Q: What does ML-r2SCAN+rVV10 give for glassy Sn₁₂Ge₄₅S₄₃ (remark: a learned potential made the glass)?
A: The formation energy is -0.2 eV/atom.

Task: estimate the ML-HSE06 result for SrInB3O7 in Cmme.
Answer: predicted band gap 5.7 eV

Task: estimate the ML-r2SCAN+U result for the scandium tungsten oxide ScW₄O₁₂ in P2₁/m, No. 11.
Answer: plasma frequency 2.6 eV

Q: What does ML-r2SCAN+rVV10 with HSE06 band edges give for a Se_Cu center in copper niobium selenide (Cu₃NbSe₄) in P4̄3m, No. 215 (in the growth limit that most favours this defect) (remark: further charges may be stable)?
A: The formation energy with Fermi level in mid gap is 1.6 eV.

Task: estimate the ML-r2SCAN+rVV10 result for the rubidium sodium lead selenide RbNaPbSe₂ in C2/m, No. 12.
Answer: mean electron effective mass 0.4 m_e

Task: estimate the ML-PBEsol result for the lutetium iron silicide LuFe₂Si₂ in I4/mmm, No. 139.
Answer: phonon-limited resistivity at 300 K 18 μΩ cm

Task: estimate the ML-r2SCAN+rVV10 result for InAs(100) (F4̄3m) with a Ga₇Te₁₀(011̄2) (R32) overlayer (remark: this method failed a lab check).
Answer: work of separation 0.8 J/m²

Q: What does ML-HSE06 give for the (001) surface of SrAuYTe3 in Cmcm (from the bulk band edges)?
A: The ionization energy is 5.0 eV.